Estimates for ideal, clean interfaces

formula  method  work of separation [J/m²]
I4/mcm Fe2B(001) on Fm-3m YH2(110)  ML-r²SCAN+rVV10  2.57